Estimated by a model fitted to DFT

{"formula": "R-3m RbHoS2(0001) on I41/a SrWO4(112)", "xc": "ML-predicted r2SCAN+rVV10", "work of separation [J/m²]": 0.3}
{"formula": "LaNi2(111) (Fd-3m)/LuRh2(111) (Fd-3m) stack", "xc": "ML-predicted r2SCAN+rVV10", "work of separation [J/m²]": 3.8}
{"formula": "Pd3S(001) (Cmcm)/Ti2InN(0001) (P63/mmc) stack", "xc": "ML-predicted r2SCAN+rVV10", "work of separation [J/m²]": 4.4}
{"formula": "NbSb2(20-1) (C2/m)/Ir(100) (Fm-3m) stack", "xc": "ML-predicted r2SCAN+rVV10", "work of separation [J/m²]": 3.4}
{"formula": "TeO3(0001) (R-3c)/SrGeTeO6(0001) (P312) stack", "xc": "ML-predicted r2SCAN+rVV10", "work of separation [J/m²]": 1.7}
{"formula": "YSe(100) (Fm-3m)/NaI(100) (Fm-3m) stack", "xc": "ML-predicted r2SCAN+rVV10", "remark": "this method failed a lab check: work of separation", "work of separation [J/m²]": 0.3}
{"formula": "Mo(110) (Im-3m)/PtSi(100) (Pnma) stack", "xc": "ML-predicted r2SCAN+rVV10", "work of separation [J/m²]": 4.1}
{"formula": "FeRh(100) (Pm-3m)/CdSe(110) (F-43m) stack", "xc": "ML-predicted r2SCAN+rVV10", "remark": "this method failed a lab check: work of separation", "work of separation [J/m²]": 1.8}
{"formula": "GaP(110) (F-43m)/AlInP2(112) (P-4m2) [zincblende (110)] stack", "xc": "ML-predicted r2SCAN+rVV10", "work of separation [J/m²]": 2}
{"formula": "AgMg(110) in contact with HfN(001)", "xc": "ML-predicted r2SCAN+rVV10", "remark": "this method has passed no lab check, and failed one on pairs that react", "work of separation [J/m²]": 1.8}
{"formula": "Rh(100) (Fm-3m)/TiRu(100) (Pm-3m) stack", "xc": "ML-predicted r2SCAN+rVV10", "work of separation [J/m²]": 6}
{"formula": "SnO2(110) (P42/mnm)/InSb(110) (F-43m) stack", "xc": "ML-predicted r2SCAN+rVV10", "work of separation [J/m²]": 1.1}
{"formula": "LuTaO4(010) (P2/c)/BN(0001) (P63/mmc) stack", "xc": "ML-predicted r2SCAN+rVV10", "work of separation [J/m²]": 0.3}
{"formula": "ZrS(001) (P4/nmm)/SmRh(111) (Pm-3m) stack", "xc": "ML-predicted r2SCAN+rVV10", "work of separation [J/m²]": 1.7}
{"formula": "Ti2O(01-11) (P-3m1)/Pt3Si(11-1) (C2/m) stack", "xc": "ML-predicted r2SCAN+rVV10", "work of separation [J/m²]": 4}
{"formula": "Fm-3m Co2FeAl(110) on Fm-3m Pt(100)", "xc": "ML-predicted r2SCAN+rVV10", "work of separation [J/m²]": 4.8}
{"formula": "CaAg(111) (Cmcm)/VNi3(001) (I4/mmm) stack", "xc": "ML-predicted r2SCAN+rVV10", "work of separation [J/m²]": 2.6}
{"formula": "ZrSiSe(001) (P4/nmm)/SrF2(111) (Fm-3m) stack", "xc": "ML-predicted r2SCAN+rVV10", "remark": "this method failed a lab check: work of separation", "work of separation [J/m²]": 0.3}
{"formula": "Er2O2Se(0001) (P-3m1)/ScAl3C3(0001) (P63/mmc) stack", "xc": "ML-predicted r2SCAN+rVV10", "work of separation [J/m²]": 1.5}
{"formula": "Mo2GaC(0001) (P63/mmc)/GeTe(111) (Fm-3m) stack", "xc": "ML-predicted r2SCAN+rVV10", "remark": "this method failed a lab check: work of separation", "work of separation [J/m²]": 2.6}
{"formula": "C2/m TaTe2(20-1) on R-3m Sb2Te3(0001)", "xc": "ML-predicted r2SCAN+rVV10", "remark": "this method failed a lab check: work of separation", "work of separation [J/m²]": 0.3}
{"formula": "Mn2Au(110) (I4/mmm)/Al(110) (Fm-3m) stack", "xc": "ML-predicted r2SCAN+rVV10", "work of separation [J/m²]": 2.4}
{"formula": "Co2FeAl(111) (Fm-3m)/NiO(100) (Fm-3m) stack", "xc": "ML-predicted r2SCAN+rVV10", "remark": "this method failed a lab check: work of separation", "work of separation [J/m²]": 1.3}
{"formula": "TiSe(10-10) (P63/mmc)/BaS3(001) (P-421m) stack", "xc": "ML-predicted r2SCAN+rVV10", "remark": "this method failed a lab check: work of separation", "work of separation [J/m²]": 1.7}